Neural-network predictions for possibly hypothetical materials (not first-principles results)

When Y5ZnTe4 (I4/m) is calculated with ML-r²SCAN+rVV10, the cohesive energy (E_coh) is 4.66 eV atom⁻¹.

We ran ML-DFT (r2SCAN) on MgCu8In3 (#160) and found that its ratio of absorption cross-section to particle volume for a small sphere suspended in water at wavelengths of 700 to 1350 nm is 3.99 μm²/μm³.